# A fitted model's guesses

U3AsP2H3O15 (P-3m1, trigonal) / ML-r2SCAN+U / m_e* 18.4 mₑ
Te18H14MnN8O4 (P-1) / ML-r2SCAN+rVV10 / m_e* 0.74 mₑ
NiSnO3 (Pnma) / ML-DFT (r2SCAN) / m_e* 0.29 mₑ
TlCu(MoO4)(OH) (P21/m, monoclinic) / ML-DFT (r2SCAN) / m_e* 11.0 mₑ
SrFe5Br12 (C2/m, monoclinic) / ML-r2SCAN+U+rVV10 / m_e* 10.6 mₑ
AgAuZrS3 (Cmcm, orthorhombic) / ML-DFT (r2SCAN) / m_e* 0.74 mₑ
RbNbHP3Sn10 (C2, monoclinic) / ML-r2SCAN+U / m_e* 0.55 mₑ
Cu8Al15RhO32 (C2/m, monoclinic) / ML-r2SCAN+U / m_e* 12.9 mₑ